Learned estimates of DFT results:

Sc3MnAl2 [#47] by ML-r²SCAN => spin polarisation at Fermi level -19 %
Cr4RhPd [#216] by ML-r²SCAN => reflectance (550 nm) 60 %
ScZr12In3 [P4/mmm] by ML-r²SCAN => sunlight absorbed by an opaque piece 38 %
SiAu5S4 [#2] by ML-r2SCAN + SOC => r2SCAN gap with the coupling 0.8 eV
SrRa2S5 [Pmmn], (010) surface, from the bulk band edges by ML-r2SCAN+U => electron affinity 2.4 eV
Ti6SnAs2 [#189] by ML-r²SCAN => elastic constant (C13) 97 GPa
Co2Ag24Au9Se8 [#146] by ML-r2SCAN+rVV10 => size of the spin polarisation at Fermi level 1 %
Li3Cu2O4 [#14] by ML-r2SCAN shifted to the HSE06 gap => refractive index at 589 nm 2.8
Pb3CoNb2O9 [R3m] by ML-r2SCAN+U => vibrational free energy (1000 K) -298 meV/atom
Sc2CoPtC [#123] by ML-r²SCAN => log moment slope with log volume 1.9
TiTaCuIr [#99] by ML-r²SCAN => highest plasma frequency 4.2 eV
YCrOTe2 [#12] by ML-r²SCAN => vibrational free energy (200 K) 10 meV/atom